SrxPb1−xTiO3 (x = 0.5)/YAlxSc1−xO3 (x = 0.5) heterojunction grown on BiLuO3(001)
functional: an ML model of a dielectric-dependent hybrid with spin–orbit coupling
remark: this method failed a lab check
CBM of YAl0.5Sc0.5O3 relative to Sr0.5Pb0.5TiO3: 2.66 eV

orthorhombic Ga3Nb5 (space group #65)
functional: ML-DFT (r2SCAN)
predicted band gap: 0.00 eV

monoclinic NbV5C6 (10-1) surface (space group #12)
functional: an ML model of the study of adsorption in HSE06 (starting from r2SCAN+rVV10's structures)
DFT-HSE06 adsorption energy of atomic sulfur: -0.76 eV

Pb4HgF10 (space group R-3m)
functional: ML-hybrid DFT (HSE06)
predicted band gap: 4.09 eV